Surrogate-model predictions

The Bi_Si-Co_i complex in silicon was studied in ML-predicted HSE06, where its binding energy of the +1 complex equals -0.03 eV. A complex of Sr in place of one Al atom and an O interstitial in α-Al2O3 was studied in ML-HSE06, where its energy lowering upon pairing, Sr_Al(-1) + O_i(-2) → Sr_Al–O_i(-3) equals -0.03 eV. Within estimated HSE06, the K_Zr-La_Zr pair in baddeleyite (ZrO2) is found to have a neutral complex dissociation energy of 0.96 eV. The first-neighbour pair formed by W on the Hf sublattice and the W-on-Hf substitution in monoclinic HfO2 (space group P21/c) was studied in estimated HSE06, where its binding energy of the neutral pair equals 0.17 eV. Within ML-predicted HSE06, a single Hf vacancy directly beside Ge occupying one Hf site in HfZrO4 (space group Pc) (an ordered alloy) is found to have a binding energy (positive if they attract) (Ge_Hf(0) + v_Hf(0) → Ge_Hf–v_Hf(0)) of 0.73 eV. Within ML-estimated HSE06, the 1NN complex of Cl substituting for C with substitutional Sb on the Si site in 3C-SiC is found to have a binding energy (positive if they attract) (Cl_C(+2) + Sb_Si(+1) → Cl_C–Sb_Si(+3)) of -0.93 eV. A nearest-neighbor pair of a F atom at an interstitial site and Sn replacing a Ga atom in wurtzite GaN was studied in ML-predicted HSE06, where its charge-conserving binding energy for Sn_Ga(+1) + F_i(-1) → Sn_Ga–F_i(0) equals 0.62 eV. The 1NN complex of Ca at a site normally held by Ga with Mg occupying one Ga site in β-Ga2O3 (space group C2/m) was studied in ML-predicted HSE06, where its binding energy of the -2 complex equals -0.47 eV. Within ML-predicted HSE06, W on Ga's site next to Zn on Ga's site in zinc-blende GaAs (space group F-43m) is found to have a charge-conserving binding energy for W_Ga(+1) + Zn_Ga(-1) → W_Ga–Zn_Ga(0) of 0.33 eV. W substituting for In next to Ta at a site normally held by In in crystalline InGaZnO4, with Ga and Zn ordered in rows was studied in ML-estimated HSE06, where its energy released by the reaction Ta_In(+2) + W_In(+3) → Ta_In–W_In(+5) equals -1.3 eV.